A neutral Sn vacancy (V$_{\mathrm{Sn}}$) in sodium tin oxide (Na$_{8}$SnO$_{6}$) (#148) (Sn-rich) was studied in ML-r2SCAN+U, where its formation enthalpy equals 9.5 eV.
WIr on Ga2AsP(001) was studied in ML-r²SCAN, where its interface energy equals 1.2 J/m^2.
LiLaCe2N4 (Cmcm) was studied in ML-r²SCAN, where its predicted band gap equals 1.2 eV.
Re on amorphous HfSiO4 with 2 O/nm² between them was studied in ML-r²SCAN (remark: a learned potential made the glass), where its rigid work of separation equals 1.3 J/m^2.
Within ML-r²SCAN, silver arsenide (Ag$_{8}$As) (#139) is found to have a heat of formation of 0.1 eV/atom.
Cr in Ru at 900 K was studied in ML-r²SCAN, where its GB segregation free energy equals -0.2 eV.
Vanadium on the Sc site in BaSc$_{2}$Si$_{3}$O$_{10}$ (#11) was studied in ML-r2SCAN with HSE06 band edges (remark: further charges may be stable), where its trap level E$_{t}$ − E$_{v}$ (+1/0) equals 2.5 eV.
Within ML-r²SCAN, TaNi$_{2}$Ir intermetallic (#63) is found to have a bulk modulus B of 274 GPa.
The (110) surface of Na2Zn2O3 (P43212) was studied in ML-r²SCAN, where its ionization energy equals 4.2 eV.
Within ML-DD-RSH-CAM, a H interstitial defect (H$_{\mathrm{i}}$) in yttrium gallium oxide (Y$_{7}$GaO$_{12}$) (#15) (remark: further charges may be stable) is found to have a trap level E$_{t}$ − E$_{v}$ (+1/0) of 4.8 eV.
Within ML-r2SCAN+rVV10 with HSE06 band edges, GeF$_{2}$(100) on top of SiO$_{2}$(100) [P4$_{1}$2$_{1}$2] is found to have a valence band offset of GeF$_{2}$ with respect to SiO$_{2}$ of 2.4 eV.
Within ML-r2SCAN+rVV10, LaRu3RhAs12 (R-3) is found to have a bulk modulus B of 140 GPa.
bismuth vanadium oxide (BiVO$_{4}$) (#11) was studied in ML-r²SCAN, where its static dielectric constant equals 37.
Within ML-r²SCAN, TiBi$_{2}$SbO$_{10}$ (100) (#2) is found to have an ionization energy of 7.6 eV.
LaInAl$_{3}$ intermetallic (#74) was studied in ML-r²SCAN, where its plasma energy equals 4.0 eV.
Within ML-r²SCAN, Sc2Ni7P4 (Pmn21) is found to have a predicted band gap of 0.0 eV.